Estimates for ideal, clean interfaces

InTe(100) [Fm-3m]/HfSiS(001) [P4/nmm] stack by ML-r2SCAN+rVV10 → interfacial work of separation 0.34 J m⁻²
Mo(110)/V-terminated V2AlC(0001) (211 MAX structure) interface by ML-r2SCAN+rVV10 (remark: this method has passed no lab check, and failed one on pairs that react) → interfacial work of separation 5.88 J m⁻²
P-3m1 Ag2F(10-10) on I4/mmm In(110) by ML-r2SCAN+rVV10 → interfacial work of separation 1.5 J m⁻²
MgB2(10-11) [P6/mmm]/In(101) [I4/mmm] stack by ML-r2SCAN+rVV10 → interfacial work of separation 1.4 J m⁻²
WC(10-11) [P-6m2]/AlAs(110) [F-43m] stack by ML-r2SCAN+rVV10 (remark: this method failed a lab check: work of separation) → interfacial work of separation 2.33 J m⁻²
I4/mcm Ir3Si(001) on P63mc AlN(11-20) by ML-r2SCAN+rVV10 (remark: this method failed a lab check: work of separation) → interfacial work of separation 3.13 J m⁻²
PtIn2(111) [Fm-3m]/MgGeP2(100) [I-42d] stack by ML-r2SCAN+rVV10 (remark: this method failed a lab check: work of separation) → interfacial work of separation 1.23 J m⁻²
MgPd(111) [Pm-3m]/FeNi3(111) [Pm-3m] stack by ML-r2SCAN+rVV10 → interfacial work of separation 3.2 J m⁻²
Al2O3(100) [C2/m]/Sr3As4(110) [Fdd2] stack by ML-r2SCAN+rVV10 → interfacial work of separation 0.53 J m⁻²
TiAl(001) [P4/mmm]/PdHg(101) [P4/mmm] stack by ML-r2SCAN+rVV10 → interfacial work of separation 3.51 J m⁻²
Ni3P(100) [I-4]/PbTe(110) [Fm-3m] stack by ML-r2SCAN+rVV10 (remark: this method failed a lab check: work of separation) → interfacial work of separation 1.49 J m⁻²
Cu3VS4(110) [P-43m]/YTaO4(010) [P2/c] stack by ML-r2SCAN+rVV10 → interfacial work of separation 0.55 J m⁻²
P63/mmc CrSb(0001) on P21/m ZrS3(001) by ML-r2SCAN+rVV10 (remark: this method failed a lab check: work of separation) → interfacial work of separation 1.42 J m⁻²
TaS2(0001) [P6_3/mmc]/La2O3(01-11) [P-3m1] stack by ML-r2SCAN+rVV10 (remark: this method failed a lab check: work of separation) → interfacial work of separation 0.84 J m⁻²
WTe2(001) [Pmn2_1]/DyH2(111) [Fm-3m] stack by ML-r2SCAN+rVV10 → interfacial work of separation 1.06 J m⁻²
HgPo(100) [Fm-3m]/Mo(110) [Im-3m] stack by ML-r2SCAN+rVV10 → interfacial work of separation 2.75 J m⁻²